Estimates, from a fitted model

Columns: ML-estimated a lattice parameter [Å]; ML-estimated bulk modulus B [GPa]; ML-estimated shear modulus G [gigapascals]; ML-estimated Debye temperature [kelvins]
tetragonal Ba0.11Sr0.89MoO4 (space group I4_1/a) | 5.443 66 33.3 346
rhombohedral ScNa6O6 (space group R-3c) | 7.92 61 31.7 477
cubic TaCu2Sn (space group Fm-3m) | 6.044 141 46.2 231
hexagonal NdCo3B2 (space group P6/mmm) | 5.074 194 108 556
tetragonal YCo2As2 (space group I4/mmm) | 4.035 105 62 356
CaBiBrO2 (space group I4/mmm) | 4.652 46.1 22.0 219
cubic O3Pt2N (space group P4_132) | 6.39 138 45.2 269
Rb2TeBr3.72Cl2.28 (space group Fm-3m) | 10.27 15.4 7.5 139
rhombohedral CuMnAlSbO6 (space group R3) | 6.307 182 85 547
tetragonal CePd4Al8 (space group I4/mmm) | 8.02 121 62 386
hexagonal C12Cs2O18V3 (space group P6/mmm) | 7.99 32.4 19.3 329
cubic LuGePd (space group F-43m) | 6.86 125 54 262
hexagonal LiMn3Ru2O9 (space group P6_3/mmc) | 6.74 168 64 497
Hf6Pt1.11Al5.89 (space group R-3m) | 6.029 140 85 332
cubic MnAuH3 (space group Pm-3m) | 3.664 64 27.7 251
rhombohedral RbSn2As3O12 (space group R-3) | 8.24 53 35.4 364